Estimates for ideal, clean interfaces

Task: estimate the estimated r2SCAN+rVV10 result for Hf3Te2 (001) (I4/mmm)/TbHg (111) (Pm-3m).
Answer: W_sep 1.3 J/m²

Task: estimate the estimated r2SCAN+rVV10 result for Fm-3m LaSe(100) on I-4m2 KGa3(112) (remark: this method failed a lab check: work of separation).
Answer: W_sep 1.1 J/m²

Task: estimate the estimated r2SCAN+rVV10 result for KMgF3 (110) (Pm-3m)/PbI2 (0001) (P63mc) [4H polytype].
Answer: W_sep 0.2 J/m²

Task: estimate the estimated r2SCAN+rVV10 result for HfGe2 (010) (Cmcm)/ZnCr2O4 (100) (Fd-3m) (remark: this method failed a lab check: work of separation).
Answer: W_sep 2.8 J/m²

Q: What does estimated r2SCAN+rVV10 give for MgO (100) (Fm-3m)/SnF3 (100) (Fm-3m)?
A: The W_sep is 0.6 J/m².

Q: What does estimated r2SCAN+rVV10 give for Pnma Pd3B(001) on Pm-3m ZrRu(110)?
A: The W_sep is 4.1 J/m².

Task: estimate the estimated r2SCAN+rVV10 result for TaNi2 (112) (I4/mmm)/BiTi8O7 (010) (Cmmm).
Answer: W_sep 2.8 J/m²

Q: What does estimated r2SCAN+rVV10 give for WSi2 (101) (I4/mmm)/Sc2C (01-11) (P-3m1)?
A: The W_sep is 2.7 J/m².

Q: What does estimated r2SCAN+rVV10 give for Ce(001) on PtSi(111) (MnP structure) (remark: this method has passed no lab check, and failed one on pairs that react)?
A: The W_sep is 3.4 J/m².

Q: What does estimated r2SCAN+rVV10 give for Cmcm SrSn(111) on I4/mmm In(101)?
A: The W_sep is 1.1 J/m².

Q: What does estimated r2SCAN+rVV10 give for HgPo (100) (Fm-3m)/V2B3 (111) (Cmcm)?
A: The W_sep is 1.6 J/m².

Q: What does estimated r2SCAN+rVV10 give for Fm-3m Cu(100) on Fm-3m Li3Sb(111) (remark: this method failed a lab check: work of separation)?
A: The W_sep is 1.3 J/m².

Q: What does estimated r2SCAN+rVV10 give for PtIn2 (111) (Fm-3m)/Cu3Au (111) (Pm-3m)?
A: The W_sep is 2 J/m².

Q: What does estimated r2SCAN+rVV10 give for P63/mmc MnBi(10-10) on R-3m CuRhO2(01-12) (remark: this method failed a lab check: work of separation)?
A: The W_sep is 1.7 J/m².

Q: What does estimated r2SCAN+rVV10 give for Mo3Al2C (100) (P4132)/Ag2SiS3 (001) (P21/c) (remark: this method failed a lab check: work of separation)?
A: The W_sep is 1.9 J/m².

Q: What does estimated r2SCAN+rVV10 give for LaPd3 (100) (Pm-3m)/RbN3 (112) (I4/mcm) (remark: this method failed a lab check: work of separation)?
A: The W_sep is 0.7 J/m².

Task: estimate the estimated r2SCAN+rVV10 result for La2O3 (0001) (P-3m1)/K2Te (111) (Fm-3m).
Answer: W_sep 0.3 J/m²

Task: estimate the estimated r2SCAN+rVV10 result for Co2FeAl (100) (Fm-3m)/BaZnF4 (010) (Cmc21) (remark: this method failed a lab check: work of separation).
Answer: W_sep 0.9 J/m²

Task: estimate the estimated r2SCAN+rVV10 result for Sc3InN (111) (Pm-3m)/ZrB12 (111) (Fm-3m).
Answer: W_sep 5.9 J/m²

Q: What does estimated r2SCAN+rVV10 give for Zn (0001) (P63/mmc)/YMg (100) (Pm-3m)?
A: The W_sep is 2.3 J/m².

Q: What does estimated r2SCAN+rVV10 give for P63/mmc Ta4AlC3(0001) on P63/mcm Ta5N6(0001)?
A: The W_sep is 3.1 J/m².

Q: What does estimated r2SCAN+rVV10 give for VH2 (111) (Fm-3m)/Pa (101) (I4/mmm)?
A: The W_sep is 2.7 J/m².

Task: estimate the estimated r2SCAN+rVV10 result for SrSn (001) (Cmcm)/Nb5Si3 (100) (I4/mcm).
Answer: W_sep 1.9 J/m²

Task: estimate the estimated r2SCAN+rVV10 result for P-3m1 Cs2PtC2(10-10) on R-3 CaSnO3(10-14).
Answer: W_sep 0.3 J/m²